ML-r²SCAN shifted to the HSE06 gap gives SrCa₃TeS₃O₁₆ (R3m) a real part of the refractive index for E ∥ c at 589 nm of 1.71. ML-r²SCAN shifted to the HSE06 gap predicts that RbScO₂ (I4̄2d) has a real part of the refractive index for E ∥ c at 589 nm of 1.74. ML-r²SCAN+rVV10 shifted to the HSE06 gap predicts that GaIrW₃Se₃S₈ (P2₁2₁2₁) has a real part of the refractive index for E ∥ c at 589 nm of 3.15. ML-r²SCAN shifted to the HSE06 gap gives PbSn(AlO₃)₂ (R3̄) a real part of the refractive index for E ∥ c at 589 nm of 1.97.